Surrogate-model predictions for materials that may not exist (not simulated directly):

monolayer SnSe₂/Ir(111) by ML-r2SCAN+rVV10 => work per unit area to rigidly separate the interface 2.80 J/m2
monolayer WSe₂/Ru(101̄0) by ML-r2SCAN+rVV10 => work per unit area to rigidly separate the interface 1.32 J/m2
monolayer GaS/PdBi₂ by ML-r2SCAN+rVV10 => work per unit area to rigidly separate the interface 0.25 J/m2
monolayer MoSSe (S side down) on HfN(100) by ML-r2SCAN+rVV10 => work per unit area to rigidly separate the interface 1.66 J/m2
monolayer Bi2Se3 on Rh(111) by ML-r2SCAN+rVV10 => work per unit area to rigidly separate the interface 1.67 J/m2
monolayer MoSi₂N₄/PdTe₂ by ML-r2SCAN+rVV10 => work per unit area to rigidly separate the interface 0.27 J/m2
monolayer BiOI/VS₂ by ML-r2SCAN+rVV10 => work per unit area to rigidly separate the interface 0.26 J/m2
monolayer α-In₂Se₃ (octahedral In down)/NbSe₂ by ML-r2SCAN+rVV10 => work per unit area to rigidly separate the interface 0.24 J/m2
monolayer MoSi₂N₄/Pd(111) by ML-r2SCAN+rVV10 => work per unit area to rigidly separate the interface 0.61 J/m2
monolayer ZrS₃/Sb(0001) by ML-r2SCAN+rVV10 => work per unit area to rigidly separate the interface 0.28 J/m2
monolayer WSSe (S side down)/HfN(100) by ML-r2SCAN+rVV10 => work per unit area to rigidly separate the interface 1.42 J/m2
monolayer BiOBr/WSi₂(110) by ML-r2SCAN+rVV10 => work per unit area to rigidly separate the interface 0.51 J/m2